compound & symmetry & system & theory & remark & result \\
\hline
aluminate sodalite Al₆Ca₄O₁₂Te & - & neutral point defect V_Al, under aluminum-rich conditions & ML-DFT (r2SCAN) & - & energy of formation 12.75 eV \\
ScAcSi₃(111) surface & C2/m, No. 12 & - & ML-DFT (r2SCAN) & - & E_vac − EF 3.49 eV \\
AuV₂Ti(102) surface & P4₂/mmc, No. 131 & - & ML-DFT (r2SCAN) & - & E_vac − EF 3.99 eV \\
a-Y₀.₇Hf₀.₃O₁.₆₅ on top of GaN & - & - & ML-r2SCAN with hybrid band edges & a learned potential made the glass; this method failed a lab check & conduction band offset Ec(Y₀.₇Hf₀.₃O₁.₆₅) − Ec(GaN) 1.56 eV \\
AlCe₃N & Pm3̄m, No. 221 & Ce/Al site exchange, charge: 0 & ML-DFT (r2SCAN) & - & energy cost of swapping two nearby atoms 3.29 eV \\
C10H6Br4Cl2CoB2 & P-4b2 & - & ML-r2SCAN+rVV10 & - & E_f -0.19 eV per atom \\
ZrNiSe₅ & F222, No. 22 & - & ML-r2SCAN+rVV10 & - & plasma frequency ωp 1.46 eV \\
Nb₂RbSiS₁₀ & Pc, No. 7 & - & ML-DFT (r2SCAN) & without LO-TO splitting & highest phonon wavenumber at q = 0 (without LO–TO splitting) 604 cm⁻¹ \\